Approximate values: calculated results with some random noise added.

The approximate r2SCAN (Ansatz, relaxing) segregation energy normalized by the number of defects for a (10-11) Ru GB with S solute occupying the substitutional site with less free volume is about -1.57 eV.
The segregation energy normalized by the number of defects obtained with approximate r2SCAN meta-GGA for a Σ = 5 (210) coincidence-site-lattice boundary in Cu with C occupying interstitial void 1 in a 2-fold cell is about -0.61 eV.
As for a Σ7(123) copper grain boundary containing an interstitial carbon impurity at site 2, the segregation energy normalized by the number of defects with approximate r2SCAN (Ansatz, on a learned potential's structure, coarse mesh) comes out at -0.79 eV.
For a Σ9(221) Cu grain boundary with O segregated to interstitial position 1 in a supercell of 3 GB unit cells, the segregation energy normalized by the number of defects expected from approximate r2SCAN meta-GGA is about -0.8 eV.
For the S-doped Mo Σ9(221) grain boundary (interstitial site 1), the segregation energy normalized by the number of defects expected from approximate r2SCAN (VASP, on a learned potential's structure, cutoff ev: 450, mesh ang: 32, semicore: True) is -2.5 eV.
The approximate r2SCAN meta-GGA data give the segregation energy normalized by the number of defects for the O-doped Mo Σ7(123) GB (tight substitutional site, 2× cell) as -1.7 eV.
With approximate r2SCAN (Ansatz, on a learned potential's structure, coarse mesh), the segregation energy normalized by the number of defects for the second configuration of the Cu Σ5(310) GB with interstitial C at site 2 is 0.0 eV.
The approximate r2SCAN (Ansatz, on a learned potential's structure, grain ang: 15, mesh ang: 48, relaxed ang: 10) result for the segregation energy normalized by the number of defects of the Ru (10-15) GB with C_i (site 1) + C_i (site 3) + O_Ru (tight site) is about -1.99 eV.
The approximate HSE06 (VASP, on a learned potential's structure, coarse mesh) value of the segregation energy normalized by the number of defects for a Σ17(223) grain boundary in Cu with S for its roomy atom is about 0.3 eV.
In this work, the segregation energy normalized by the number of defects for a (21-30) Ru grain boundary containing one O atom in each of interstitial voids 1 and 2 at the approximate r2SCAN (Ansatz, on a learned potential's structure, grain ang: 14, mesh ang: 32, relaxed ang: 9) level is -2.46 eV.
